SnO monolayer in contact with Co(10-10) | ML-r²SCAN+rVV10 with HSE06 band edges (remark: this method failed a lab check) | E_c − E_F at the interface: 1.8 eV
ZrS3 monolayer in contact with In(001) | ML-r²SCAN+rVV10 with HSE06 band edges (remark: this method failed a lab check) | E_c − E_F at the interface: 0.1 eV
HfS2 monolayer in contact with ZrSiS | ML-r²SCAN+rVV10 with HSE06 band edges (remark: this method failed a lab check) | E_c − E_F at the interface: 0.3 eV
SnS monolayer in contact with Cu(110) | ML-r²SCAN+rVV10 with HSE06 band edges (remark: this method failed a lab check) | E_c − E_F at the interface: 0.7 eV
SnO monolayer in contact with Rh(111) | ML-r²SCAN+rVV10 with HSE06 band edges (remark: this method failed a lab check) | E_c − E_F at the interface: 1.8 eV
monolayer GaS on Tl(10-10) | ML-r²SCAN+rVV10 with HSE06 band edges (remark: this method failed a lab check) | E_c − E_F at the interface: 0.4 eV
Bi2Te3 monolayer in contact with Cd(0001) | ML-r²SCAN+rVV10 with HSE06 band edges (remark: this method failed a lab check) | E_c − E_F at the interface: -0.8 eV
WSi2N4 monolayer in contact with Zr(0001) | ML-r²SCAN+rVV10 with HSE06 band edges (remark: this method failed a lab check) | E_c − E_F at the interface: 0.4 eV